Machine-learning estimates, not calculations

{"compound": "InGaZnO4", "space_group": "P2/m", "system": "Hf on Ga's site next to W on In's site, an ordered alloy", "method": "surrogate hybrid DFT (HSE06)", "binding energy (positive if they attract) (Hf_Ga(+1) + W_In(+3) → Hf_Ga–W_In(+4)) [eV]": -0.62}
{"compound": "alpha-alumina", "space_group": "R3̄c, rhombohedral", "system": "Zr-Be pair (Zr_{Al}–Beᵢ)", "method": "ML-predicted hybrid DFT (HSE06)", "binding energy (positive if they attract) (Zr_Al(+1) + Be_i(0) → Zr_Al–Be_i(+1)) [eV]": 1.44}
{"compound": "3C-SiC", "space_group": "F-43m", "system": "Al on C's site next to As on Si's site", "method": "ML-estimated hybrid DFT (HSE06)", "binding energy (positive if they attract) (between neutral defects) [eV]": 2.12}
{"compound": "bromellite (beryllium oxide)", "system": "B-Cd pair (B_{Be}–Cd_{Be})", "method": "ML-hybrid DFT (HSE06)", "remark": "shallow levels aren't counted", "transition level above valence band (-1/-3) [eV]": 8.27}